Estimates, from a fitted model

Table. ML-estimated static dielectric constant.
Ba2V2RuO9 | 13
LuBr3 | 6.7
CdCl | 13
BiB2S4 | 15
LiTaNiO4 | 15
YbMn2PO6 | 13
ZrBeAlHO5 | 12
Li0.85Na0.15SrPO4 | 9
CaCo0.92Al0.1504In0.0096Si1.92O6 | 8
CuAg7As4BrO14 | 10
Ca3Fe(SeO3)4 | 9
tetragonal Na3CrBrO4 (No. 129) | 6.4
Cu2Sr3Ta4O15 | 26
Ba2Mg0.94Zn0.06WO6 | 18
Mg0.45Cu0.55Ti2O5 | 22
SiV4Se8 | 13